# Learned estimates of DFT results (not first-principles results)

Crystal  Symmetry  Method  Plasma energy ħω_p [eV]
LaY3In4  R-3m  ML-r2SCAN  3.25
ordered Ba0.4Sr0.6Ga2CoCu  I-4m2, tetragonal  ML-r2SCAN  2.08